Estimates for ideal, clean interfaces

1. BaSnO₃(110) covered by CrSBr(001): ML-estimated r2SCAN+rVV10 work of separation 0.29 J/m²
2. Ru(0001) covered by YCo₅(0001): ML-estimated r2SCAN+rVV10 work of separation 4.4 J/m²